Estimated by a model fitted to DFT

According to ML-predicted r2SCAN+rVV10, tetragonal CoPt(001) covered by orthorhombic Ir$_{2}$Si(010) has a work of separation of 5.37 J/m². According to ML-predicted r2SCAN+rVV10, orthorhombic Y$_{3}$Ge$_{5}$(010) covered by monoclinic TaAs$_{2}$(10$\bar{1}$) has a work of separation of 1.47 J/m². According to ML-predicted r2SCAN+rVV10, Pm-3m ZrRh3(100) on P4/mbm KAlF4(001) (remark: this method failed a lab check: work of separation) has a work of separation of 0.25 J/m². According to ML-predicted r2SCAN+rVV10, tetragonal TaO$_{2}$(110) covered by monoclinic TaAs$_{2}$(10$\bar{1}$) has a work of separation of 1.13 J/m². At the ML-predicted r2SCAN+rVV10 level, P41212 TeO2(100) on P-3m1 SnSe2(0001) shows a work of separation of 0.21 J/m². According to ML-predicted r2SCAN+rVV10, orthorhombic BaZnF$_{4}$(010) covered by tetragonal Ni$_{3}$P(100) (remark: this method failed a lab check: work of separation) has a work of separation of 0.58 J/m². According to ML-predicted r2SCAN+rVV10, Ni(001) on Bi2O3(010) (bismite structure) (remark: this method failed a lab check: a work of adhesion's change between two substrates) has a work of separation of 1.34 J/m². At the ML-predicted r2SCAN+rVV10 level, AgMg(110) on a pseudobrookite-type Ta$_{3}$N$_{5}$(011) substrate (remark: this method failed its lab check) shows a work of separation of 1.13 J/m². According to ML-predicted r2SCAN+rVV10, hexagonal CdSe(0001)A covered by hexagonal MgB$_{2}$(10$\bar{1}$1) (remark: this method failed a lab check: work of separation) has a work of separation of 0.95 J/m². At the ML-predicted r2SCAN+rVV10 level, cubic CaO(100) covered by CsCl-type LiTl(110) (remark: this method failed a lab check: work of separation) shows a work of separation of 0.81 J/m². According to ML-predicted r2SCAN+rVV10, P63/mmc Ru(0001) on P41212 SiO2(100) (remark: this method failed a lab check: work of separation) has a work of separation of 2.26 J/m². According to ML-predicted r2SCAN+rVV10, orthorhombic Ca$_{3}$SiO(100) covered by tetragonal ZnF$_{2}$(110) has a work of separation of 1.74 J/m².